Surrogate-model predictions

Sr(111) on Li2O(110) (antifluorite structure) by ML-estimated r²SCAN+rVV10 (remark: this method failed a lab check: a work of adhesion's change between two substrates) → work of separation 0.55 J/m²
Hf₂Ge (112) with a Cu₃Ge (100) overlayer by ML-estimated r²SCAN+rVV10 → work of separation 3.23 J/m²
TiAl₃ (112) with an YIr₂ (110) overlayer by ML-estimated r²SCAN+rVV10 → work of separation 4.17 J/m²
P-421c Pd4Se(110) on P4/nmm ZrSiS(001) by ML-estimated r²SCAN+rVV10 → work of separation 1.66 J/m²
hexagonal BN (0001) with a NbIr (100) overlayer by ML-estimated r²SCAN+rVV10 (remark: this method failed a lab check: work of separation) → work of separation 0.89 J/m²
Hf₂Ge (211) with a NbSe₂ (0001) overlayer by ML-estimated r²SCAN+rVV10 → work of separation 1.74 J/m²
ThNi₂ (101̄0) with an YGa₂ (101̄1) overlayer by ML-estimated r²SCAN+rVV10 → work of separation 3.35 J/m²
Pt (100) with a TiGa₃ (001) overlayer by ML-estimated r²SCAN+rVV10 → work of separation 4.8 J/m²
P42/mnm MoO2(100) on Fddd RuAl2(001) by ML-estimated r²SCAN+rVV10 (remark: this method failed a lab check: work of separation) → work of separation 2.27 J/m²
BiOI (001) with a Mg₃P₂ (100) overlayer by ML-estimated r²SCAN+rVV10 → work of separation 0.31 J/m²
P42/mnm CoGa3(001) on Pm-3m VRh3(100) by ML-estimated r²SCAN+rVV10 → work of separation 4.55 J/m²
Cu₃Sn (001) with a Ta₂C (011̄1) overlayer by ML-estimated r²SCAN+rVV10 → work of separation 2.78 J/m²
V₅Si₃ (100) with a TmIn₃ (100) overlayer by ML-estimated r²SCAN+rVV10 → work of separation 3.35 J/m²
Au (110) with a Mo₂N (001) overlayer by ML-estimated r²SCAN+rVV10 → work of separation 2.82 J/m²
OsP₂ (010) with a NbAs (101) overlayer by ML-estimated r²SCAN+rVV10 (remark: this method failed a lab check: work of separation) → work of separation 2.27 J/m²
NbO (100) with a Na (111) overlayer by ML-estimated r²SCAN+rVV10 → work of separation 1.23 J/m²